Machine-learning estimates, not calculations

monoclinic HfO2, Cu–Te defect pair (Cu_i–Te_O)
functional: ML-estimated HSE06
pairing energy (Te_O (q = +4) + Cu_i (q = +2) → (Te_O-Cu_i) (q = +6), positive = bound): -1.25 eV

4H-SiC (space group P63mc, No. 186), vanadium on the Si site neighboring Ti on the C site
functional: surrogate HSE06
pairing energy (Fermi energy at the conduction band edge, positive = bound): 0.54 eV